Estimates for ideal, clean interfaces

Within ML-r²SCAN+rVV10, a film of TiAl(110) on CuPN2(110) (remark: this method failed a lab check: work of separation) is found to have a work of separation of 3 J/m².

Within ML-r²SCAN+rVV10, the interface between Nb(110) and SiO2(100) (rutile structure) (remark: this method failed a lab check: a work of adhesion's change between two substrates) is found to have a work of separation of 1.26 J/m².

Within ML-r²SCAN+rVV10, a film of PtF4(110) on WS2(0001) is found to have a work of separation of 0.32 J/m².

Within ML-r²SCAN+rVV10, a film of BaMg2Sb2(10-11) on BaZnF4(110) is found to have a work of separation of 0.88 J/m².

Within ML-r²SCAN+rVV10, a film of HoMg(100) on MgIn2S4(100) (remark: this method failed a lab check: work of separation) is found to have a work of separation of 3.44 J/m².

P6/mmm SrPd5(11-21) on C2/m Ni3Sn4(100) was studied in ML-r²SCAN+rVV10, where its work of separation equals 2.78 J/m².

a film of ZrTe(10-10) on CoGe(100) was studied in ML-r²SCAN+rVV10, where its work of separation equals 1.02 J/m².

Within ML-r²SCAN+rVV10, P63/mmc NiSb(10-10) on R-3m AgScO2(01-12) (remark: this method failed a lab check: work of separation) is found to have a work of separation of 0.55 J/m².

the interface between Cu3Au(111) and MgF2(110) (rutile structure) was studied in ML-r²SCAN+rVV10 (remark: this method failed a lab check: a work of adhesion's change between two substrates), where its work of separation equals 0.53 J/m².

Within ML-r²SCAN+rVV10, a film of TaNi2(110) on Mo(111) is found to have a work of separation of 5.01 J/m².

P63/mmc Ta4AlC3(0001) on Imma MgB7(001) was studied in ML-r²SCAN+rVV10 (remark: this method failed a lab check: work of separation), where its work of separation equals 3.92 J/m².

a film of NbPd3(001) on La2TiO5(100) was studied in ML-r²SCAN+rVV10 (remark: this method failed a lab check: work of separation), where its work of separation equals 2.56 J/m².

a film of Li2PdO2(011) on In2O3(110) was studied in ML-r²SCAN+rVV10, where its work of separation equals 1.51 J/m².

a film of ZnSnP2(101) on ilmenite-type CaSnO3(01-12) was studied in ML-r²SCAN+rVV10, where its work of separation equals 0.81 J/m².

a film of Bi2Al4O9(100) on LaRhO3(100) was studied in ML-r²SCAN+rVV10, where its work of separation equals 0.9 J/m².

Within ML-r²SCAN+rVV10, a film of LaTe(100) on ScAuSn(100) (remark: this method failed a lab check: work of separation) is found to have a work of separation of 1.58 J/m².

a film of Yb(100) on SrBi2Ta2O9(100) was studied in ML-r²SCAN+rVV10 (remark: this method failed a lab check: work of separation), where its work of separation equals 2.54 J/m².

Fm-3m NbC(100) on P-3m1 Sb2Te(0001) was studied in ML-r²SCAN+rVV10, where its work of separation equals 0.68 J/m².

Within ML-r²SCAN+rVV10, a film of Ir2Si(100) on Ta2B(101) is found to have a work of separation of 6.37 J/m².

a film of Pd4S(100) on Fe3Al(110) was studied in ML-r²SCAN+rVV10, where its work of separation equals 4.06 J/m².

Within ML-r²SCAN+rVV10, a film of Ta2Si(101) on MoSi2(101) is found to have a work of separation of 4.14 J/m².